Surrogate-model predictions

Q: What does ML-predicted HSE06 give for the first-neighbour pair formed by Ge substituting for Y and the Li-on-Y substitution in bixbyite Y2O3 (remark: shallow levels aren't counted)?
A: The transition level for 0/-1 relative to the VBM is 1.29 eV.

Task: estimate the estimated HSE06 result for Fe at a site normally held by C paired with C on the Si sublattice at nearest-neighbour distance in 3C-SiC.
Answer: complex binding energy for total charge +2 2.01 eV

Task: estimate the ML-predicted HSE06 result for a single Ga atom replacing Si and Cl at an interstitial site on neighbouring sites in silicon.
Answer: stabilization energy of the pair in Ga_Si(-1) + Cl_i(+1) → Ga_Si–Cl_i(0) 0.76 eV

Q: What does estimated HSE06 give for the first-neighbour pair formed by the Al-on-Hf substitution and the Sr_Hf substitutional defect in HfO2 (Pca21) (remark: shallow levels aren't counted)?
A: The energy of the 0/-1 transition above the valence band top is 0.97 eV.

Q: What does ML-estimated HSE06 give for the P-on-O substitution with one H atom in an interstitial position as its nearest neighbour in α-quartz SiO2 (P3221)?
A: The binding energy (positive if they attract) (Fermi level at mid-gap) is 3.02 eV.

Task: estimate the ML-HSE06 result for the As_N-P_B pair in bulk hexagonal BN (remark: shallow levels aren't counted).
Answer: transition level above valence band (0/-1) 4.72 eV